Estimates for ideal, clean interfaces

{"compound": "P63/mmc Hf(0001) on Pm-3m LiTl(110)", "method": "ML-predicted r2SCAN+rVV10", "work of separation [J/m²]": 2.3}
{"compound": "monoclinic BiVO₄ (010)/hexagonal AlN (101̄0)", "method": "ML-predicted r2SCAN+rVV10", "work of separation [J/m²]": 2.1}
{"compound": "Fm-3m DyH2(111) on Pm-3m ScPt3(111)", "method": "ML-predicted r2SCAN+rVV10", "work of separation [J/m²]": 3}
{"compound": "AlB2-type ThNi₂ (101̄1)/hexagonal Re (0001)", "method": "ML-predicted r2SCAN+rVV10", "work of separation [J/m²]": 4.1}
{"compound": "rhombohedral NaRhO₂ (0001)/cubic SrTiO₃ (110)", "method": "ML-predicted r2SCAN+rVV10", "work of separation [J/m²]": 0.8}
{"compound": "B32 LiGa (110)/rock-salt NiO (100)", "method": "ML-predicted r2SCAN+rVV10", "remark": "this method failed a lab check: work of separation", "work of separation [J/m²]": 1}
{"compound": "scheelite-type CaWO₄ (001)/hexagonal AlN (112̄0)", "method": "ML-predicted r2SCAN+rVV10", "work of separation [J/m²]": 2.3}
{"compound": "Pbam Bi2Al4O9(100) on Fm-3m NaCl(110)", "method": "ML-predicted r2SCAN+rVV10", "work of separation [J/m²]": 0.5}
{"compound": "cubic ScSb (100)/cubic YMg (110)", "method": "ML-predicted r2SCAN+rVV10", "work of separation [J/m²]": 1.6}
{"compound": "Pnma Cr3C(001) on R3m NiS(11-20)", "method": "ML-predicted r2SCAN+rVV10", "work of separation [J/m²]": 4.1}
{"compound": "orthorhombic PtGe (001)/cubic Rb₂O (111)", "method": "ML-predicted r2SCAN+rVV10", "remark": "this method failed a lab check: work of separation", "work of separation [J/m²]": 0.5}
{"compound": "cubic antiperovskite Ca₃PN (110)/zircon GdVO₄ (100)", "method": "ML-predicted r2SCAN+rVV10", "work of separation [J/m²]": 1.1}